Estimated by a model fitted to DFT

Formula; Functional; Remark; Result
P4/mmm SrNb4O6(001) on Pnma LaAsTe(101); ML-predicted r2SCAN+rVV10; this method failed a lab check: work of separation; work per unit area to separate the interface into two free surfaces 1.21 J m⁻²
cubic lead sulfide (100)/tetragonal barium peroxide (001) junction; ML-predicted r2SCAN+rVV10; -; work per unit area to separate the interface into two free surfaces 0.41 J m⁻²
tetragonal zinc germanium arsenide (100)/monoclinic alumina(100) junction; ML-predicted r2SCAN+rVV10; -; work per unit area to separate the interface into two free surfaces 0.25 J m⁻²
NaCl-type indium monotelluride (111)/titanium disilicide (111) [Fddd] junction; ML-predicted r2SCAN+rVV10; -; work per unit area to separate the interface into two free surfaces 1.15 J m⁻²
rock-salt ThGe(100)/hexagonal SrCuAs(0001) junction; ML-predicted r2SCAN+rVV10; this method failed a lab check: work of separation; work per unit area to separate the interface into two free surfaces 0.74 J m⁻²
orthorhombic silver metagermanate (011)/cubic KHgF3(110) junction; ML-predicted r2SCAN+rVV10; -; work per unit area to separate the interface into two free surfaces 0.98 J m⁻²
tetragonal zinc gallium selenide (001)/cubic yttrium nitride (100) junction; ML-predicted r2SCAN+rVV10; -; work per unit area to separate the interface into two free surfaces 1.43 J m⁻²
Fm-3m Ag(110) on C2/c Ta2O5(110); ML-predicted r2SCAN+rVV10; this method failed a lab check: work of separation; work per unit area to separate the interface into two free surfaces 0.82 J m⁻²
cubic zirconium nitride (100)/monoclinic niobium diantimonide (20-1) junction; ML-predicted r2SCAN+rVV10; -; work per unit area to separate the interface into two free surfaces 1.57 J m⁻²
C11b TaNi2(001)/cubic lithium bromide (100) junction; ML-predicted r2SCAN+rVV10; this method failed a lab check: work of separation; work per unit area to separate the interface into two free surfaces 0.58 J m⁻²
V(110) on CaTiO3(001) (orthorhombic perovskite structure); ML-predicted r2SCAN+rVV10; this method failed a lab check: a work of adhesion's change between two substrates; reversible work per unit area to separate the interface into two free surfaces 2.52 J m⁻²
Fm-3m SnTe(100) on P-3m1 PtS2(0001); ML-predicted r2SCAN+rVV10; -; work per unit area to separate the interface into two free surfaces 0.41 J m⁻²